{"formula": "tetragonal Mg2AlGaSO4", "sg": "I4mm", "case": "for T = 300 K", "xc": "ML-r²SCAN+rVV10", "phonon thermal conductivity of the isotopically pure crystal [W/(m K)]": 18.7}
{"formula": "triclinic Mn2Sb3O5I3", "sg": "P-1", "xc": "ML-r²SCAN+U", "average electron effective mass [m0]": 1.20}
{"formula": "cubic LaInSi2O6", "sg": "Fm-3m", "xc": "ML-HSE", "E_f [eV/atom]": -2.66}
{"formula": "V2CoPd", "sg": "P4/mmm", "xc": "ML-r²SCAN", "plasma frequency ωp [eV]": 4.58}
{"formula": "ScCa3", "sg": "Pm-3m", "case": "(110) surface", "xc": "ML-r²SCAN", "E_vac − EF [eV]": 2.86}
{"formula": "tetragonal Na2GaAlS4", "sg": "I-4", "case": "aluminum vacancy", "xc": "ML-HSE", "remark": "further charges may be stable", "(0/+) donor level above the valence band [eV]": 1.57}
{"formula": "cubic MnCoGa8", "sg": "Pm-3m", "xc": "ML-r²SCAN", "E_f [eV/atom]": -0.11}
{"formula": "a-Al26.1Y9.1Si2.4La2O60.5", "xc": "ML-r²SCAN with HSE06's shift", "remark": "a learned potential made the glass; this method failed a lab check", "predicted Tauc bandgap Eg [eV]": 6.07}
{"formula": "orthorhombic Sn2SiO6", "sg": "Pnma", "xc": "ML-r²SCAN+rVV10", "hole mass [m0]": 3.6}
{"formula": "film of RbLaS2(10-14) on MgTa2O6(100)", "xc": "ML-r²SCAN+rVV10 with HSE06 band edges", "ΔEv (RbLaS2 relative to MgTa2O6) [eV]": 2.09}
{"formula": "monolayer TiS3 on TiTe2", "xc": "ML-r²SCAN+rVV10 with HSE06 band edges", "remark": "this method failed a lab check", "Schottky barrier height for electrons [eV]": 0.41}
{"formula": "tetragonal NaK2VO4", "sg": "I-42m", "xc": "ML-r²SCAN", "hole mass [m0]": 6.3}
{"formula": "Cu3Ta on amorphous HfO2", "xc": "ML-r²SCAN", "remark": "a learned potential made the glass", "work of separation W_sep without relaxation [J m-2]": 1.54}
{"formula": "orthorhombic Dy2Tm3Bi3Te", "sg": "Fmmm", "xc": "ML-r²SCAN", "E_f [eV/atom]": -1.03}
{"formula": "cubic NiTi2S4", "sg": "Fd-3m", "case": "neutral nickel vacancy, Ni-rich chemical potentials", "xc": "ML-r²SCAN+rVV10", "defect formation energy [eV]": 0.52}
{"formula": "rhombohedral CdAl4As4Se", "sg": "R3m", "case": "magnesium incorporated on the aluminum sublattice", "xc": "ML-HSE", "remark": "further charges may be stable", "(−/0) acceptor level above the valence band [eV]": 0.13}